Estimates from a network trained on simulations.

Q: What does ML-r2SCAN give for Ba3Cu2IrMgO15Sn2 in P-3m1 (remark: without LO-TO splitting)?
A: The highest optical phonon frequency at Γ is 739 cm-1.

Task: estimate the ML-r2SCAN+U result for barium lanthanum iron oxide (Ba2LaFe3O9) in P-3m1 (remark: without LO-TO splitting).
Answer: highest optical phonon frequency at Γ 594 cm-1

Task: estimate the ML-r2SCAN result for potassium dititanate in Pbam (remark: without LO-TO splitting).
Answer: highest optical phonon frequency at Γ 878 cm-1

Task: estimate the ML-r2SCAN+U result for strontium iron fluoride (SrFe2F6) in P-31m (remark: without LO-TO splitting).
Answer: highest optical phonon frequency at Γ 442 cm-1

Task: estimate the ML-r2SCAN result for FrO6ScSi2 in C2/c (remark: without LO-TO splitting).
Answer: highest optical phonon frequency at Γ 1058 cm-1

Q: What does ML-r2SCAN+rVV10 give for TiV2Fe3Sb3 in R-3 (remark: without LO-TO splitting)?
A: The highest optical phonon frequency at Γ is 284 cm-1.

Q: What does ML-r2SCAN give for lithium phosphide (LiP5) in Pna21 (remark: without LO-TO splitting)?
A: The highest optical phonon frequency at Γ is 488 cm-1.

Q: What does ML-r2SCAN give for AgZn2GaSe4 in R3m (remark: without LO-TO splitting)?
A: The highest optical phonon frequency at Γ is 265 cm-1.

Task: estimate the ML-r2SCAN result for LaSc3Fe4O12 in R-3 (remark: without LO-TO splitting).
Answer: highest optical phonon frequency at Γ 675 cm-1

Q: What does ML-r2SCAN+rVV10 give for C8H8Cu3I3N6S in P-1 (remark: without LO-TO splitting)?
A: The highest optical phonon frequency at Γ is 3337 cm-1.

Q: What does ML-r2SCAN give for ClCuO3SmSr in P4/nmm (remark: without LO-TO splitting)?
A: The highest optical phonon frequency at Γ is 594 cm-1.

Task: estimate the ML-r2SCAN result for Ca3Se12Te2Zn3 in Ia-3d (remark: without LO-TO splitting).
Answer: highest optical phonon frequency at Γ 237 cm-1

Q: What does ML-r2SCAN+U give for nickel zirconium oxide (Ni2ZrO4) in Fd-3m (remark: without LO-TO splitting)?
A: The highest optical phonon frequency at Γ is 732 cm-1.

Q: What does ML-r2SCAN+U give for yttrium nickel palladium oxide (Y2NiPdO6) in P21/c (remark: without LO-TO splitting)?
A: The highest optical phonon frequency at Γ is 618 cm-1.

Task: estimate the ML-HSE06 result for Ca2Si7O16 in P-4b2 (remark: without LO-TO splitting).
Answer: highest optical phonon frequency at Γ 1201 cm-1

Q: What does ML-r2SCAN give for C5H6N2O2 in Ibam (remark: without LO-TO splitting)?
A: The highest optical phonon frequency at Γ is 3304 cm-1.

Q: What does ML-r2SCAN+U give for Ca3Fe8La4O30Sr9 in P1 (remark: without LO-TO splitting)?
A: The highest optical phonon frequency at Γ is 711 cm-1.

Task: estimate the ML-r2SCAN result for yttrium aluminum nitride (YAlN2) in I-42d (remark: without LO-TO splitting).
Answer: highest optical phonon frequency at Γ 743 cm-1

Q: What does ML-r2SCAN give for BHO3Zn2 in Pnma (remark: without LO-TO splitting)?
A: The highest optical phonon frequency at Γ is 2921 cm-1.

Q: What does ML-r2SCAN give for gallium cobalt copper sulfide (Ga2Co5CuS11) in C2/m (remark: without LO-TO splitting)?
A: The highest optical phonon frequency at Γ is 414 cm-1.

Task: estimate the ML-r2SCAN+rVV10 result for Fe2H12O2Sb6Si in Pnnm (remark: without LO-TO splitting).
Answer: highest optical phonon frequency at Γ 2737 cm-1

Task: estimate the ML-r2SCAN+U result for copper aluminum chromium oxide (Cu2AlCrO4) in P-3m1 (remark: without LO-TO splitting).
Answer: highest optical phonon frequency at Γ 796 cm-1

Task: estimate the ML-r2SCAN+U result for Ca2MnVO4 in P2/m (remark: without LO-TO splitting).
Answer: highest optical phonon frequency at Γ 536 cm-1

Task: estimate the ML-r2SCAN+rVV10 result for Ge2(BO3)(OLi)·Li2O in P1 (remark: without LO-TO splitting).
Answer: highest optical phonon frequency at Γ 1328 cm-1